Surrogate-model predictions for possibly hypothetical materials (not simulated directly):

When amorphous Ge<sub>60</sub>As<sub>16</sub>Te<sub>24</sub> is calculated with ML-r2SCAN with HSE06's shift (remark: a learned potential made the glass; this method failed a lab check), the estimated E<sub>Tauc</sub> is 0.3 eV.

When amorphous Sn<sub>16</sub>Si<sub>6</sub>S<sub>78</sub> is calculated with ML-r2SCAN with HSE06's shift (remark: a learned potential made the glass; this method failed a lab check), the estimated E<sub>Tauc</sub> is 1.6 eV.

We ran ML-r2SCAN with HSE06's shift on amorphous 85.7SiO<sub>2</sub>-10.9K<sub>2</sub>O-3.4P<sub>2</sub>O<sub>5</sub> (mol%) (remark: a learned potential made the glass; this method failed a lab check) and found that its estimated E<sub>Tauc</sub> is 6.8 eV.

We ran ML-r2SCAN with HSE06's shift on amorphous Sn<sub>20</sub>Ag<sub>15</sub>Te<sub>47</sub>Se<sub>18</sub> (remark: a learned potential made the glass; this method failed a lab check) and found that its estimated E<sub>Tauc</sub> is 0.3 eV.

When amorphous Ga<sub>36</sub>Ge<sub>7</sub>S<sub>57</sub> is calculated with ML-r2SCAN with HSE06's shift (remark: a learned potential made the glass; this method failed a lab check), the estimated E<sub>Tauc</sub> is 2.3 eV.

We ran ML-r2SCAN with HSE06's shift on amorphous 61HfO<sub>2</sub>-26ZrO<sub>2</sub>-13SiO<sub>2</sub> (mol%) (remark: a learned potential made the glass; this method failed a lab check) and found that its estimated E<sub>Tauc</sub> is 5.4 eV.

We ran ML-r2SCAN with HSE06's shift on amorphous C51Sc49 oxide (remark: a learned potential made the glass; this method failed a lab check) and found that its estimated E<sub>Tauc</sub> is 5.7 eV.

We ran ML-r2SCAN with HSE06's shift on amorphous 95MgO-5ZrO<sub>2</sub> (mol%) (remark: a learned potential made the glass; this method failed a lab check) and found that its estimated E<sub>Tauc</sub> is 4.4 eV.